Estimates, from a fitted model

# ML-estimated Vickers hardness H_V [GPa]; ML-estimated formation enthalpy per atom [eV/atom]; ML-estimated Debye temperature [K]
Fe₁.₇V₁.₃Ge = 7.9 -0.29 499
MgNi₆Ge₆ = 6.6 -0.32 397
GeB₂Mo₅ = 15.9 -0.36 484
Tl0.5K1.5S = 0.485 -1.1 175
Sc₁₀Cr₃Ge₃C₉ = 5.8 -0.71 585
Mg₄Ge = 3.26 -0.18 371
SnI₄O₁₁.₉₆S₀.₀₄ (P-1) = 2.74 -0.54 231
SrGa₂CoIr₄ = 7.6 -0.35 237
PrGa₁.₅₆Fe₀.₄₄ = 4.81 -0.59 275
YbMg₂As₂ = 5.2 -1.1 309
Hf3As2 = 6.7 -1.0 264
YRhMo = 4.79 -0.41 262
Ru₀.₆₆Rh₀.₃₄ = 2.78 0.02 506
Mn₂Si₆SmV₂ = 10.4 -0.49 578
GdLuO₃ = 7.8 -3.8 394
ordered ZrGe₀.₁₂₅Si₀.₈₇₅ = 12.6 -1.0 506